Task: estimate the ML model of a dielectric-dependent hybrid+SOC result for the KxAg1−xSbO3 (x = 0.5)/BaxPb1−xHfO3 (x = 0.5) heterojunction, pseudomorphic on PbZrO3(001) (remark: this method failed a lab check).
Answer: conduction-band edge of Ba0.5Pb0.5HfO3 above that of K0.5Ag0.5SbO3 3.3 eV

Q: What does an ML model of a dielectric-dependent hybrid+SOC give for BaZrO3/Sr0.5Pb0.5Zr0.25Hf0.75O3 on PbSnO3(001) (remark: this method failed a lab check)?
A: The conduction-band edge of Sr0.5Pb0.5Zr0.25Hf0.75O3 above that of BaZrO3 is 0.1 eV.

Q: What does an ML model of a dielectric-dependent hybrid+SOC give for the PbSnO3/K0.5Na0.5Ta0.25Nb0.75O3 heterojunction, pseudomorphic on NdScO3(001) (remark: this method failed a lab check)?
A: The conduction-band edge of K0.5Na0.5Ta0.25Nb0.75O3 above that of PbSnO3 is -0.5 eV.

Q: What does an ML model of a dielectric-dependent hybrid+SOC give for the NaTaO3/LaAlO3 heterojunction, pseudomorphic on NdScO3(001) (remark: this method failed a lab check)?
A: The conduction-band edge of LaAlO3 above that of NaTaO3 is 1.3 eV.

Q: What does an ML model of a dielectric-dependent hybrid+SOC give for the KSbO3/CaSnxGe1−xO3 (x = 0.5) heterojunction, pseudomorphic on Sr0.5Ca0.5TiO3(001) (remark: this method failed a lab check)?
A: The conduction-band edge of CaSn0.5Ge0.5O3 above that of KSbO3 is 3.2 eV.

Task: estimate the ML model of a dielectric-dependent hybrid+SOC result for the SrTiO3/PbZrxSn1−xO3 (x = 0.75) heterojunction, pseudomorphic on PbHfO3(001) (remark: this method failed a lab check).
Answer: conduction-band edge of PbZr0.75Sn0.25O3 above that of SrTiO3 0.6 eV

Q: What does an ML model of a dielectric-dependent hybrid+SOC give for Sr0.5Pb0.5Zr0.25Ti0.75O3/PbHf0.5Sn0.5O3 on SrZrO3(001) (remark: this method failed a lab check)?
A: The conduction-band edge of PbHf0.5Sn0.5O3 above that of Sr0.5Pb0.5Zr0.25Ti0.75O3 is 0.6 eV.

Q: What does an ML model of a dielectric-dependent hybrid+SOC give for La0.5Y0.5InO3/Sr0.5Pb0.5SnO3 on PbSn0.5Ti0.5O3(001) (remark: this method failed a lab check)?
A: The conduction-band edge of Sr0.5Pb0.5SnO3 above that of La0.5Y0.5InO3 is -1.2 eV.

Q: What does an ML model of a dielectric-dependent hybrid+SOC give for the SrSnO3/KTaxSb1−xO3 (x = 0.25) heterojunction, pseudomorphic on LSAT(001) (remark: this method failed a lab check)?
A: The conduction-band edge of KTa0.25Sb0.75O3 above that of SrSnO3 is -1.2 eV.

Task: estimate the ML model of a dielectric-dependent hybrid+SOC result for the NaNbO3/LaGaO3 heterojunction, pseudomorphic on LSAT(001) (remark: this method failed a lab check).
Answer: conduction-band edge of LaGaO3 above that of NaNbO3 2.4 eV

Task: estimate the ML model of a dielectric-dependent hybrid+SOC result for the KTaxSb1−xO3 (x = 0.5)/SrxPb1−xHfO3 (x = 0.5) heterojunction, pseudomorphic on GdScO3(001) (remark: this method failed a lab check).
Answer: conduction-band edge of Sr0.5Pb0.5HfO3 above that of KTa0.5Sb0.5O3 0.3 eV

Q: What does an ML model of a dielectric-dependent hybrid+SOC give for the β-(InxGa1−x)2O3 (x = 0.125)/β-Al0.25In0.25Ga1.5O3 heterojunction, pseudomorphic on β-Al0.25In0.25Ga1.5O3(010) (remark: this method failed a lab check)?
A: The conduction-band edge of β-Al0.25In0.25Ga1.5O3 above that of β-In0.25Ga1.75O3 is 0.2 eV.

Task: estimate the ML model of a dielectric-dependent hybrid+SOC result for β-Al0.75Ga1.25O3/β-Al0.5In0.5GaO3 on β-Al0.75Ga1.25O3(−201) (remark: this method failed a lab check).
Answer: conduction-band edge of β-Al0.5In0.5GaO3 above that of β-Al0.75Ga1.25O3 -0.6 eV

Q: What does an ML model of a dielectric-dependent hybrid+SOC give for the β-(InxGa1−x)2O3 (x = 0.125)/β-(AlxGa1−x)2O3 (x = 0.625) heterojunction, pseudomorphic on β-Al1.25In0.5Ga0.25O3(−201) (remark: this method failed a lab check)?
A: The conduction-band edge of β-Al1.25Ga0.75O3 above that of β-In0.25Ga1.75O3 is 1.0 eV.

Task: estimate the ML model of a dielectric-dependent hybrid+SOC result for the CaTiO3/SrTiO3 heterojunction, pseudomorphic on BaSnO3(001) (remark: this method failed a lab check).
Answer: conduction-band edge of SrTiO3 above that of CaTiO3 -0.1 eV

Task: estimate the ML model of a dielectric-dependent hybrid+SOC result for the BaxSr1−xTiO3 (x = 0.5)/SrSnxTi1−xO3 (x = 0.25) heterojunction, pseudomorphic on LaYO3(001) (remark: this method failed a lab check).
Answer: conduction-band edge of SrSn0.25Ti0.75O3 above that of Ba0.5Sr0.5TiO3 0.1 eV